Predictions of a model fitted to DFT for known or invented materials (not first-principles results)

Compound	Space group	System	Functional	Result
GdTaO4	C2/c	(11-1) surface, from the bulk band edges	ML-r2SCAN	ionisation energy 5.7 eV
Rb2VAgF8	No. 166	-	ML-HSE06	ε_∞ 2.6